# Predictions of a model fitted to DFT

[ML-r²SCAN+rVV10] a-Sn20.7B7.3Te6.6O65.5 (remark: a learned potential made the glass): energy of formation = -1.75 eV/atom
[ML-HSE06 + spin-orbit coupling] Zn0.375Cd0.625Se/AlSb on ZnTe(110) (remark: this method failed a lab check): CBM of the second layer relative to the first layer = 1.16 eV